| Compound | Symmetry | Method | Static ε_r |
|---|---|---|---|
| Cd4SeS3 | P-4m2, no. 115 | ML-r²SCAN and r²SCAN+rVV10 | 9.1 |
| CrVAsO6 | P42nm, no. 102 | ML-r²SCAN+U and HSE06 | 20.3 |